Al₅Bi₃O₁₂ (Ia-3d), Cr dopant on an Al site (Cr_Al) by ML-r2SCAN with HSE06 band edges (remark: further charges may be stable) -> charge-state transition level (0/-1) referenced to the VBM 2.99 eV
Al₂BeNd₂O₇ (P-42₁m) by ML-r²SCAN -> static εr 11.0